Surrogate-model predictions

Calculations on Ag on the La site paired with a La vacancy [-5] in La2O3 (hexagonal) with surrogate r2SCAN yield a migration barrier of 1.44 eV.
Calculations on mobile interstitial N in the +3 charge state in monoclinic HfO2 with ML-estimated r2SCAN yield a migration barrier of 1.84 eV.
Calculations on Zr substituting B and migrating via a B vacancy [0] in BAs (space group F-43m) (zinc-blende) with surrogate r2SCAN yield a migration energy of 4.09 eV.
With estimated HSE06, we obtain for Co on interstitial sites in the +1 charge state in InGaZnO4 (ordered crystalline) an energy barrier for diffusion (excluding formation) of 0.42 eV.
With ML-r2SCAN, we obtain for Ti migration by the interstitial mechanism in Ge (space group Fd-3m) (diamond-cubic, charge 0) a migration barrier of 1.1 eV.
With estimated r2SCAN, we obtain for mobile interstitial W in charge state +1 in InGaAs2 (space group P-4m2) (ordered zinc-blende) a diffusion barrier of 0.77 eV.
With surrogate r2SCAN, we obtain for Sn on the Ta site paired with a Ta vacancy in WC-type TaN a migration energy of 3.58 eV.
Calculations on Sn_int, q = 0 in rhombohedral LaAlO3 with ML-predicted r2SCAN yield an activation energy for migration of 0.95 eV.